Values estimated by a neural network for materials that may not exist (not first-principles results).

non-crystalline silicon lanthanum yttrium oxynitride (Si0.68La0.23Y0.09O0.998N0.561) | ML-r2SCAN meta-GGA (remark: a learned potential made the glass) | predicted bandgap energy with band tails included 3.34 eV
non-crystalline Ga0.56Sr0.31Ti0.13O1.41 | ML-HSE06 hybrid DFT (remark: a learned potential made the glass) | predicted bandgap energy with band tails included 4.51 eV
non-crystalline Mg0.39Ta0.27Si0.27Ti0.07O1.75 | ML-HSE06 hybrid DFT (remark: a learned potential made the glass) | predicted bandgap energy with band tails included 4.77 eV
amorphous Si85Mg15 oxynitride with 9% N | ML-r2SCAN meta-GGA (remark: a learned potential made the glass) | predicted bandgap energy with band tails included 4.04 eV
non-crystalline Te0.63Ga0.19As0.18 | ML-HSE06 hybrid DFT (remark: a learned potential made the glass) | predicted gap without tail states 1.38 eV
non-crystalline Se0.76Ga0.2Si0.04 | ML-r2SCAN+D3 (remark: a learned potential made the glass) | predicted gap without tail states 1.38 eV
amorphous Si42Y37Mg12Ti9 oxide | ML-HSE06 hybrid DFT (remark: a learned potential made the glass) | predicted bandgap energy with band tails included 4.75 eV
non-crystalline titanium silicon yttrium oxynitride (Ti0.42Si0.34Y0.24O0.96N0.614) | ML-HSE06 hybrid DFT (remark: a learned potential made the glass) | predicted bandgap energy with band tails included 3.18 eV